# Properties predicted by machine learning for real and hypothetical materials

Q: What does ML-r2SCAN give for Zn2Mg2CaGe2 (space group C2/m, monoclinic)?
A: The lowest Drude plasma frequency is 2.88 eV.

Task: estimate the ML-r2SCAN result for Al2IrLa (space group Cmcm, orthorhombic).
Answer: lowest Drude plasma frequency 3.20 eV

Q: What does ML-r2SCAN give for Zr6MnV2 (space group C2/m, monoclinic)?
A: The lowest Drude plasma frequency is 1.86 eV.

Task: estimate the ML-r2SCAN result for Ca8MgInCo3Rh3 (space group I-4m2).
Answer: lowest Drude plasma frequency 1.60 eV

Task: estimate the ML-r2SCAN+rVV10 result for NiTa2S6 (space group C2/m, monoclinic).
Answer: lowest Drude plasma frequency 0.19 eV

Q: What does ML-r2SCAN give for Zr5YP6 (space group C2/m, monoclinic)?
A: The lowest Drude plasma frequency is 4.91 eV.

Q: What does ML-r2SCAN give for Ba4Ir3C5 (space group C2/m)?
A: The lowest Drude plasma frequency is 0.62 eV.

Q: What does ML-r2SCAN give for Ga2PtAgBa (space group I-4m2, tetragonal)?
A: The lowest Drude plasma frequency is 4.08 eV.